FeYB metallic glass (atomic ratio Fe:Y:B = 66:12:22) by ML-r2SCAN meta-GGA (remark: a learned potential made the glass) => mean coordination number 11.7
a-GeSiAsTe (atomic ratio Ge:Si:As:Te = 30:29:14:27) by ML-r²SCAN+rVV10 (remark: a learned potential made the glass) => mean coordination number 3.3